Estimated by a model fitted to DFT

NaTmS2(0001) [R-3m]/ScTaO4(110) [P2/c] junction / ML-estimated r2SCAN+rVV10 / work of separation per unit area: 0.6 J m-2
Fm-3m HoTe(100) on C2/m Ni3Sn4(001) / ML-estimated r2SCAN+rVV10 / work of separation per unit area: 1.5 J m-2
NbN(10-11) [P-6m2]/ScSi(001) [Cmcm] junction / ML-estimated r2SCAN+rVV10 / work of separation per unit area: 2.5 J m-2
I4/mcm Mo5Ge3(100) on I23 Bi12GeO20(100) / ML-estimated r2SCAN+rVV10 (remark: this method failed a lab check: work of separation) / work of separation per unit area: 1.7 J m-2
Au(100) [Fm-3m]/Hg3S2Cl2(100) [I213] junction / ML-estimated r2SCAN+rVV10 (remark: this method failed a lab check: work of separation) / work of separation per unit area: 0.8 J m-2
WC(11-20) [P-6m2]/Ca2SnO4(010) [Pbam] junction / ML-estimated r2SCAN+rVV10 (remark: this method failed a lab check: work of separation) / work of separation per unit area: 2.6 J m-2
ZnSnF6(01-12) [R-3]/MgPdF6(01-12) [R-3] junction / ML-estimated r2SCAN+rVV10 / work of separation per unit area: 1.1 J m-2
Ti3InN(100) [Pm-3m]/Ge2As2Te5(0001) [P-3m1] junction / ML-estimated r2SCAN+rVV10 (remark: this method failed a lab check: work of separation) / work of separation per unit area: 2 J m-2